Surrogate-model predictions

cubic scandium trialuminide (111) deposited on antifluorite sodium oxide (111) by ML-predicted r2SCAN+rVV10 (remark: this method failed a lab check: work of separation) -> ideal work of separation 0.45 J m-2
tetragonal InGaAs2 (112) [zincblende (110)] deposited on orthorhombic strontium hafnate (001) by ML-predicted r2SCAN+rVV10 -> ideal work of separation 1.31 J m-2